Machine-learning estimates, not calculations

ML-predicted r2SCAN+rVV10 run on InTe(100)/Pd(100) interface finished: work of separation (WoS) = 2.36 J/m^2
ML-predicted r2SCAN+rVV10 run on Nb(111)/Sc5Ge3(10-11) interface finished: work of separation (WoS) = 3 J/m^2
ML-predicted r2SCAN+rVV10 run on Fm-3m Rh(110) on F-43m GaN(100) (remark: this method failed a lab check: work of separation) finished: work of separation (WoS) = 4.14 J/m^2
ML-predicted r2SCAN+rVV10 run on PdSb2(111)/SrPd2(111) interface finished: work of separation (WoS) = 2.45 J/m^2
ML-predicted r2SCAN+rVV10 run on Ni3Sn4(100)/PtGe(001) interface finished: work of separation (WoS) = 2.5 J/m^2
ML-predicted r2SCAN+rVV10 run on Ti2AlC(0001)/Th3Sb4(110) interface (remark: this method failed a lab check: work of separation) finished: work of separation (WoS) = 2.63 J/m^2
ML-predicted r2SCAN+rVV10 run on Ac(110)/MoO3(100) interface (remark: this method failed a lab check: work of separation) finished: work of separation (WoS) = 4.92 J/m^2
ML-predicted r2SCAN+rVV10 run on Pm-3m YZn(100) on Im-3m Li(110) finished: work of separation (WoS) = 1.71 J/m^2